Machine-learning estimates

| Crystal | Space group | Case | Functional | Remark | Result |
|---|---|---|---|---|---|
| Cs₄SrW₂O₄F₁₀ | P1̄, triclinic | neutral Cs-site vacancy, cesium-rich environment | ML-DFT (r2SCAN) | - | formation energy 5.9 eV |
| amorphous In₀.₈₄Hf₀.₀₉Sn₀.₀₇O₁.₅₈ | - | - | ML-r2SCAN+rVV10 | a learned potential made the glass | formation energy -2.0 eV/atom |
| CaAg3Cl4 | R-3m | - | ML-r2SCAN+rVV10 | - | shear modulus 8 GPa |
| Hf₃V/amorphous HfSiO₄ | - | - | ML-DFT (r2SCAN) | a learned potential made the glass | unrelaxed work of separation 3.2 J/m² |
| ordered In₀.₂Al₀.₈As | I4̄m2, tetragonal | temperature: 300 K | ML-r2SCAN+rVV10 | - | isotopically pure lattice thermal conductivity 27 W/(m K) |
| Y₂MgN | P6₃/mmc, hexagonal | - | ML-DFT (r2SCAN) | - | shear modulus 32 GPa |
| SrGe₄O₉ | C2, monoclinic | O self-interstitial, under the most favorable growth conditions for the defect | ML-r2SCAN with HSE06 band edges | further charges may be stable | formation energy with Fermi level in mid gap 2.8 eV |
| amorphous Al₈₂C₁₂N₆ (2.483 g/cm3) | - | - | ML-r2SCAN+rVV10 | a learned potential made the glass | Young's modulus 135 GPa |
| Ag(111)–NaTaO₃(120) interface | - | - | ML-r2SCAN+rVV10 with HSE06 band edges | - | electron barrier 0.1 eV |
| amorphous Ni73In20Ca7 oxide | - | - | ML-r2SCAN+rVV10 | a learned potential made the glass | formation energy -1.6 eV/atom |
| (100) Gd₂Ge₂O₇ surface | Pnma, orthorhombic | from the bulk band edges | ML-hybrid DFT (HSE06) | - | ionization potential 8.5 eV |
| (001) Li₄SnRuO₆ surface | C2, monoclinic | - | ML-DFT (r2SCAN) | - | surface energy 0.9 J/m2 |